Estimated by a model fitted to DFT

Calculations on a V (110)/N-terminated Ta2N (11−21) stack with surrogate r²SCAN+rVV10 (remark: this method has passed no lab check, and failed one on pairs that react) yield a work of separation W_sep of 4.51 J/m².
Calculations on P63/mmc Sr(10-10) on P3121 AlPO4(0001) with surrogate r²SCAN+rVV10 (remark: this method failed a lab check: work of separation) yield a work of separation W_sep of 2.26 J/m².
With surrogate r²SCAN+rVV10, we obtain for face-centered cubic Pt (111) deposited on rhombohedral Sr2NI (0001) (remark: this method failed a lab check: work of separation) a work of separation W_sep of 0.45 J/m².
Calculations on tetragonal Ca4Sb2O (001) deposited on ε-GaSe (0001) with surrogate r²SCAN+rVV10 yield a work of separation W_sep of 0.31 J/m².
Calculations on hexagonal WC (10-10) deposited on cuprite Cu2O (110) with surrogate r²SCAN+rVV10 (remark: this method failed a lab check: work of separation) yield a work of separation W_sep of 1.7 J/m².
Calculations on orthorhombic MgSiN2 (100) deposited on trigonal CaZn2As2 (10-11) with surrogate r²SCAN+rVV10 yield a work of separation W_sep of 1.07 J/m².
With surrogate r²SCAN+rVV10, we obtain for hexagonal Pt2Si3 (0001) deposited on cubic HfB12 (111) a work of separation W_sep of 3.04 J/m².
Calculations on tetragonal CoPt (001) deposited on orthorhombic ScGe (111) with surrogate r²SCAN+rVV10 yield a work of separation W_sep of 3.83 J/m².
With surrogate r²SCAN+rVV10, we obtain for orthorhombic Ir2Si (010) deposited on trigonal Ti2O (0001) a work of separation W_sep of 5.81 J/m².
With surrogate r²SCAN+rVV10, we obtain for α-Th (111) deposited on trigonal La2O3 (0001) (remark: this method failed a lab check: work of separation) a work of separation W_sep of 1.28 J/m².
With surrogate r²SCAN+rVV10, we obtain for orthorhombic Mo2C (010) deposited on AlB2-type YbSi2 (11-21) a work of separation W_sep of 3.48 J/m².
With surrogate r²SCAN+rVV10, we obtain for body-centered cubic Na (110) deposited on hexagonal LaSeF (10-12) (remark: this method failed a lab check: work of separation) a work of separation W_sep of 0.74 J/m².
With surrogate r²SCAN+rVV10, we obtain for cubic CoSi (100) deposited on tetragonal Rb2CaH4 (001) (remark: this method failed a lab check: work of separation) a work of separation W_sep of 1.18 J/m².
With surrogate r²SCAN+rVV10, we obtain for tetragonal Ti5Si4 (100) deposited on zircon-type ZrSiO4 (100) (remark: this method failed a lab check: work of separation) a work of separation W_sep of 1.59 J/m².
Calculations on P63/mmc Ti2AlC(0001) on Cmcm AgCuS(010) with surrogate r²SCAN+rVV10 (remark: this method failed a lab check: work of separation) yield a work of separation W_sep of 3.57 J/m².
Calculations on P63mc GaN(11-20) on P21/m ZrSe3(001) with surrogate r²SCAN+rVV10 yield a work of separation W_sep of 0.36 J/m².
Calculations on cubic TiN (100) deposited on tetragonal Pd4S (110) with surrogate r²SCAN+rVV10 yield a work of separation W_sep of 2.37 J/m².
Calculations on a CoAl (110)/LiF (001) stack with surrogate r²SCAN+rVV10 (remark: this method failed a lab check: a work of adhesion's change between two substrates) yield a work of separation W_sep of 0.34 J/m².
With surrogate r²SCAN+rVV10, we obtain for FeSi-type PdGa (100) deposited on layered LiNbO2 (0001) (remark: this method failed a lab check: work of separation) a work of separation W_sep of 1.11 J/m².
Calculations on Pa-3 PtAs2(110) on R-3m NaInSe2(10-14) with surrogate r²SCAN+rVV10 yield a work of separation W_sep of 0.63 J/m².
With surrogate r²SCAN+rVV10, we obtain for Cmcm ZrGe2(001) on P63/mmc La(0001) a work of separation W_sep of 2.46 J/m².
Calculations on rhombohedral CaMgC2O6 (10-11) deposited on corundum-type Cr2O3 (01-12) with surrogate r²SCAN+rVV10 yield a work of separation W_sep of 1.1 J/m².
With surrogate r²SCAN+rVV10, we obtain for a Rh (111)/β-gallia-structured Al2O3 (100) stack (remark: this method failed a lab check: a work of adhesion's change between two substrates) a work of separation W_sep of 0.79 J/m².
Calculations on P63mc AlN(10-10) on R-3m CuInO2(01-12) with surrogate r²SCAN+rVV10 yield a work of separation W_sep of 1.7 J/m².
With surrogate r²SCAN+rVV10, we obtain for I41/amd TiO2(101) on Cc Cu2SiS3(010) a work of separation W_sep of 1.26 J/m².
Calculations on tetragonal Mn2Au (001) deposited on rhombohedral Ba2PCl (10-14) with surrogate r²SCAN+rVV10 (remark: this method failed a lab check: work of separation) yield a work of separation W_sep of 1.22 J/m².
Calculations on a Be (0001)/VN (001) stack with surrogate r²SCAN+rVV10 (remark: this method has passed no lab check, and failed one on pairs that react) yield a work of separation W_sep of 1.65 J/m².
Calculations on Fm-3m YSb(100) on R-3m KErTe2(10-11) with surrogate r²SCAN+rVV10 (remark: this method failed a lab check: work of separation) yield a work of separation W_sep of 0.39 J/m².
Calculations on P-3m1 HfSe2(0001) on I41/a CaMoO4(112) with surrogate r²SCAN+rVV10 yield a work of separation W_sep of 0.25 J/m².
With surrogate r²SCAN+rVV10, we obtain for orthorhombic PbO (100) deposited on rhombohedral MgPdF6 (01-12) a work of separation W_sep of 0.61 J/m².
Calculations on tetragonal Pt2Si (100) deposited on C15 PrPt2 (100) with surrogate r²SCAN+rVV10 yield a work of separation W_sep of 3.14 J/m².
With surrogate r²SCAN+rVV10, we obtain for tetragonal Mo5Ge3 (110) deposited on rhombohedral Al2O3 (01-12) (remark: this method failed a lab check: work of separation) a work of separation W_sep of 1.32 J/m².